Estimated by a model fitted to DFT

α-Al2O3 (R-3c), Be on Al's site next to Sn on Al's site
functional: ML-HSE06
pairing energy (positive means attraction) for Fermi level in the middle of the gap: 0.77 eV

anatase (TiO2), complex formed by a Mn interstitial defect and Sr on the Ti site
functional: estimated HSE06
pairing energy (positive means attraction) for neutral defects: 3.98 eV

cubic BAs (F-43m), complex formed by Sb on the B site and Sb on the B site
functional: ML-HSE06
pairing energy (positive means attraction) for Sb_B^{•} + Sb_B^{••} ⇌ (Sb_B–Sb_B)^{•••}: -1.02 eV

4H-SiC (P63mc), Sc on Si's site next to Te on C's site
functional: surrogate HSE06
pairing energy (positive means attraction) for Sc_Si^{×} + Te_C^{••} ⇌ (Sc_Si–Te_C)^{••}: 0.99 eV

diamond-cubic Ge (Fd-3m), Ag on Ge's site next to interstitial F
functional: surrogate HSE06
pairing energy (positive means attraction) for Ag_Ge′ + F_i′ ⇌ (Ag_Ge–F_i)′′: 0.3 eV

cassiterite (SnO2), complex formed by Re on the Sn site and As on the Sn site
functional: ML-estimated HSE06
pairing energy (positive means attraction) for As_Sn^{•} + Re_Sn^{•••} ⇌ (As_Sn–Re_Sn)^{••••}: -0.73 eV

monoclinic ZrO2, complex formed by an O self-interstitial and C on the O site
functional: ML-HSE06
pairing energy (positive means attraction) for C_O^{••••} + O_i′′ ⇌ (C_O–O_i)^{••}: 4.17 eV

GaSb, complex formed by Si on the Sb site and S on the Sb site
functional: ML-estimated HSE06
pairing energy (positive means attraction) for neutral defects: 0.94 eV

GaAs, complex formed by Si on the Ga site and Ba on the Ga site
functional: surrogate HSE06
pairing energy (positive means attraction) for Ba_Ga^{×} + Si_Ga^{•} ⇌ (Ba_Ga–Si_Ga)^{•}: 0.36 eV

diamond cubic Si (Fd-3m), Ge on Si's site next to Hf on Si's site
functional: ML-predicted HSE06
pairing energy (positive means attraction) for Fermi level at the valence band maximum: 0.08 eV

rhombohedral LaAlO3 (R-3c), C on Al's site next to Sc on Al's site
functional: ML-predicted HSE06
pairing energy (positive means attraction) for C_Al^{•••} + Sc_Al^{×} ⇌ (C_Al–Sc_Al)^{•••}: 0.28 eV

ZnTe, complex formed by a Li interstitial defect and a K interstitial defect
functional: ML-predicted HSE06
pairing energy (positive means attraction) for K_i^{•} + Li_i^{•} ⇌ (K_i–Li_i)^{••}: -0.23 eV

ZnO, complex formed by a vanadium interstitial defect and N on the O site
functional: estimated HSE06
pairing energy (positive means attraction) for neutral defects: 2.19 eV

cubic Sc2O3, complex formed by a Ni interstitial defect and C on the O site
functional: estimated HSE06
pairing energy (positive means attraction) for C_O^{•} + Ni_i^{•} ⇌ (C_O–Ni_i)^{••}: 1.24 eV

diamond (C), complex formed by a F interstitial defect and Ge on a lattice site
functional: estimated HSE06
pairing energy (positive means attraction) for Fermi level at the conduction band minimum: -0.27 eV

antiferrodistortive SrTiO3, complex formed by a vanadium interstitial defect and Si on the Ti site
functional: estimated HSE06
pairing energy (positive means attraction) for Si_Ti^{×} + vanadium_i^{×} ⇌ (Si_Ti–vanadium_i)^{×}: 0.19 eV